Machine-learning estimates, not calculations

surrogate HSE06 gives the 1NN complex of a single Lu atom replacing Hf with Ta at a site normally held by Hf in polar orthorhombic HfO2 an energy lowering upon pairing, Lu_Hf(-1) + Ta_Hf(+1) → Lu_Hf–Ta_Hf(0) of 0.26 eV.
ML-predicted HSE06 gives Ge on Sn's site next to Si on Sn's site in rutile SnO2 a binding energy, neutral complex from neutral partners of 0.06 eV.
ML-estimated HSE06 predicts that B on the Si sublattice adjacent to Y substituting for Ge in zinc-blende SiGe (F-43m) (an ordered alloy) has a fixed-charge binding energy for B_Si(-1) + Y_Ge(+1) → B_Si–Y_Ge(0) of 0.86 eV.
ML-estimated HSE06 gives In on Al's site next to interstitial Ni in wurtzite AlN a binding energy for E_F pinned at the conduction band's bottom of 0.35 eV.
surrogate HSE06 gives Te on Si's site next to interstitial Li in diamond cubic Si a complex binding energy for total charge +3 of -0.74 eV.
ML-estimated HSE06 gives interstitial H beside Cl on the O site in hafnon, HfSiO4 a binding energy of the complex formed via Cl_O(-1) + H_i(-1) → Cl_O–H_i(-2) of 0.04 eV.
ML-predicted HSE06 gives Ge on C's site next to a vacancy of C in C (Fd-3m) a binding energy (positive if they attract) (Ge_C(0) + v_C(-2) → Ge_C–v_C(-2)) of 8.46 eV.
estimated HSE06 gives the nearest-neighbour pair of the F_N substitutional defect and the As_N substitutional defect in cubic BN a binding energy in the neutral charge state of 1 eV.
ML-estimated HSE06 predicts that the nearest-neighbour configuration of the O monovacancy and Zn substituting for In in cubic In2O3 has a binding energy (positive if they attract) (Zn_In(0) + v_O(+2) → Zn_In–v_O(+2)) of 0.85 eV.
ML-HSE06 gives selenium on the oxygen site beside aluminum in place of one yttrium atom in bixbyite Y2O3 a binding energy (attraction positive) for Al_Y(0) + Se_O(0) → Al_Y–Se_O(0) of 1.16 eV.
ML-HSE06 gives a V_Hf vacancy next to a Li interstitial in HfZrO4 (Pc) (an ordered alloy) a binding energy, neutral complex from neutral partners of 5.67 eV.
ML-predicted HSE06 gives Fe in place of one Mo atom next to a Ni_i interstitial in 2H-MoS2 (P63/mmc) an energy lowering upon pairing, Fe_Mo(0) + Ni_i(0) → Fe_Mo–Ni_i(0) of 0.07 eV.
estimated HSE06 predicts that the S_P-Be_i complex in 3C-GaP has a charge-neutral pair binding energy of 0.32 eV.
ML-estimated HSE06 gives As on Ga's site next to Zn on Ga's site in crystalline InGaZnO4, with Ga and Zn ordered in rows a charge-conserving binding energy for As_Ga(+2) + Zn_Ga(-1) → As_Ga–Zn_Ga(+1) of 0.88 eV.
ML-HSE06 predicts that a single F atom replacing O directly beside an interstitial Cr atom in wurtzite ZnO (P63mc) has a charge-conserving binding energy for F_O(+1) + Cr_i(+1) → F_O–Cr_i(+2) of -0.53 eV.
ML-estimated HSE06 predicts that the P_Si-S_O pair in α-quartz SiO2 has an equilibrium binding energy at mid-gap of 0.24 eV.
ML-HSE06 predicts that Mg substituting for Zn paired with an extra Cu atom between lattice sites at nearest-neighbour distance in zinc-blende ZnS has a fixed-charge binding energy for Mg_Zn(0) + Cu_i(+2) → Mg_Zn–Cu_i(+2) of 0.09 eV.
surrogate HSE06 gives a complex of strontium substituting for gallium and yttrium replacing a gallium atom in wurtzite GaN a fixed-charge binding energy (q = 0) of 0.01 eV.
estimated HSE06 gives a phosphorus substitutional on gallium adjacent to a vanadium interstitial defect in β-gallia an E_bind (positive means attraction) for P(Ga)²⁺ + vanadiumᵢ²⁺ → (P(Ga)-vanadiumᵢ)⁴⁺ of -1.02 eV.
ML-estimated HSE06 predicts that the nearest-neighbour pair of a single Sn atom replacing Ga and Sn occupying one In site in CuAu-I ordered InGaAs2 (P-4m2) (an ordered alloy) has a pair binding energy (Sn_Ga(+1) + Sn_In(+1) → Sn_Ga–Sn_In(+2)) of -0.26 eV.
ML-predicted HSE06 gives the V_Ge-Fe_i pair in diamond-cubic Ge an energy released by the reaction v_Ge(-1) + Fe_i(+1) → v_Ge–Fe_i(0) of 1.65 eV.
estimated HSE06 gives the lanthanum vacancy beside germanium in place of one lanthanum atom in rhombohedral LaAlO3 a stabilization energy of the pair in Ge_La(+1) + v_La(-2) → Ge_La–v_La(-1) of 0.81 eV.
estimated HSE06 predicts that the nearest-neighbour configuration of an extra H atom between lattice sites and one H atom in an interstitial position in zinc-blende GaAs has a binding energy when E_F lies at mid-gap of 1.43 eV.
ML-estimated HSE06 gives a complex of the Ca-on-Si substitution and the N_i defect at nearest-neighbour separation in 4H-SiC a binding energy, neutral complex from neutral partners of 1.98 eV.
ML-predicted HSE06 gives a complex of aluminum substituting for zinc and tin in place of one zinc atom in ZnTe (F-43m) a binding energy for Al_Zn(+1) + Sn_Zn(0) → Al_Zn–Sn_Zn(+1) of 0.19 eV.
estimated HSE06 predicts that Lu on Zr's site next to Sr on Zr's site in monoclinic ZrO2 has a binding energy (positive if they attract) (Lu_Zr(0) + Sr_Zr(0) → Lu_Zr–Sr_Zr(0)) of 0.79 eV.
surrogate HSE06 predicts that the Hf_W-Si_W pair in bulk 2H-WS2 has a binding energy associated with Hf_W(-1) + Si_W(-1) → Hf_W–Si_W(-2) of 0.16 eV.
ML-predicted HSE06 gives interstitial C adjacent to the Mg-on-Al substitution in alpha-Al2O3 (R-3c) a binding energy evaluated at mid-gap of 0.67 eV.
ML-HSE06 gives the nearest-neighbour configuration of one P atom in place of a host Si atom and substitutional Ta on the Si site in beta-Si3N4 an energy released by the reaction P_Si(-3) + Ta_Si(-1) → P_Si–Ta_Si(-4) of 0.65 eV.
ML-estimated HSE06 predicts that the Ga_As-O_As complex in cubic BAs (F-43m) has a binding energy (positive if they attract) (Ga_As(0) + O_As(+1) → Ga_As–O_As(+1)) of 0.48 eV.
ML-estimated HSE06 predicts that the nearest-neighbour configuration of the Mo_In substitutional defect and the O-on-P substitution in zinc-blende InP (F-43m) has a complex binding energy for total charge 0 of 0.99 eV.
ML-estimated HSE06 predicts that the Al_La-Fe_La complex in A-La2O3 has a neutral binding energy of 0.16 eV.